Surrogate-model predictions

compound & functional & remark & W$_{sep}$ [J m⁻²] \\
\hline
I4/mmm In(101) on F-43m GaP(111)B & estimated r²SCAN+rVV10 & this method failed a lab check: work of separation & 1.4 \\
Fm-3m DyH2(111) on Fm-3m NiSi2(111) & estimated r²SCAN+rVV10 & - & 2.6 \\
hexagonal Hf(10$\bar{1}$1) on an orthorhombic BaPd(010) substrate & estimated r²SCAN+rVV10 & - & 1.9 \\
trigonal Ta$_2$C(10$\bar{1}$0) on a monoclinic Nb$_2$O$_5$(001) substrate & estimated r²SCAN+rVV10 & this method failed a lab check: work of separation & 3.5 \\
I4/mmm Ca4Sb2O(001) on P4/nmm SrHCl(001) & estimated r²SCAN+rVV10 & - & 0.2 \\
F-43m InSb(111)A on P63/m PrBr3(10-10) & estimated r²SCAN+rVV10 & - & 0.3 \\
ilmenite-type CaSnO$_3$(0001) on a cubic Co$_3$O$_4$(111) substrate & estimated r²SCAN+rVV10 & - & 1.8 \\
A15 Nb$_3$Te(111) on a tetragonal Ni$_3$P(110) substrate & estimated r²SCAN+rVV10 & - & 3.4 \\
Cd(0001)/Sb$_2$O$_3$(100) & estimated r²SCAN+rVV10 & this method failed a lab check: a work of adhesion's change between two substrates & 0.2 \\
tetragonal MoSi$_2$(110) on a triclinic Bi$_4$O$_7$(010) substrate & estimated r²SCAN+rVV10 & this method failed a lab check: work of separation & 1.1 \\
cubic Ir(111) on a trigonal BaZnO$_2$(0001) substrate & estimated r²SCAN+rVV10 & this method failed a lab check: work of separation & 1.3 \\
hexagonal CuScO$_2$(11$\bar{2}$0) on a matlockite-type NdOCl(001) substrate & estimated r²SCAN+rVV10 & - & 0.6 \\
Cd(0001)/HfSi$_2$(111) & estimated r²SCAN+rVV10 & this method has passed no lab check, and failed one on pairs that react & 1.3 \\
Sn(100)/AlN(10$\bar{1}$0) & estimated r²SCAN+rVV10 & this method failed its lab check & 1.2 \\
cubic PtSn$_2$(111) on an orthorhombic BaCl$_2$(001) substrate & estimated r²SCAN+rVV10 & this method failed a lab check: work of separation & 0.5 \\
L12 Ni$_3$Si(110) on an α-Ti$_2$Se(110) substrate & estimated r²SCAN+rVV10 & - & 4.5 \\